These calculated values have been blurred a little, so none is exact

When substitutional F on the O sublattice next to Zr on the Al site in alpha-Al2O3 is calculated with approximate HSE06, the energy lowering upon pairing, F_O(+1) + Zr_Al(0) → F_O–Zr_Al(+1) is -0.23 eV.
We ran approximate HSE06 on Hf on the La site paired with a Hf_La substitution in hexagonal La2O3 (remark: a level of Hf_La(0) may be missing) and found that its neutral binding energy is 0.4 eV.
When Ge on Si's site next to P on C's site in 4H-SiC is calculated with approximate HSE06, the binding energy associated with Ge_Si(0) + P_C(+1) → Ge_Si–P_C(+1) is 0.22 eV.
When the 1NN complex of Si on the In sublattice with one F atom in an interstitial position in bixbyite In2O3 is calculated with approximate HSE06 (remark: Si_In–F_i(0) is lower with its parts further apart; Si_In–F_i can rearrange into a lower defect; F_i can rearrange into a lower defect), the binding energy (positive if they attract) (between neutral defects) is 2.56 eV.
We ran approximate HSE06 on W replacing a Hf atom beside Mg at a Hf site in Hf0.5Zr0.5O2 in hafnia's polar orthorhombic form, with Hf and Zr in alternate (001) planes and found that its reaction energy gain for Mg_Hf(-2) + W_Hf(-1) → Mg_Hf–W_Hf(-3) is -0.16 eV.
We ran approximate HSE06 on the N_O-N_O complex in HfO2 (space group Pca21) and found that its neutral binding energy is 1.19 eV.
We ran approximate HSE06 on Fe occupying one Ga site as a nearest neighbour of the V_Ga defect in wurtzite GaN and found that its energy lowering upon pairing, Fe_Ga(0) + v_Ga(-1) → Fe_Ga–v_Ga(-1) is 0.56 eV.
We ran approximate HSE06 on substitutional Zn on the Si site adjacent to the Si monovacancy in silicon and found that its pair binding energy at total charge 0 is 2.16 eV.